{"compound": "Au₂GaNbSr", "space_group": "I-4m2", "method": "ML-r²SCAN", "ħω_p (max) [eV]": 3.40}
{"compound": "PbSc3Te6", "space_group": "C2/m", "method": "ML-r²SCAN", "ħω_p (max) [eV]": 2.50}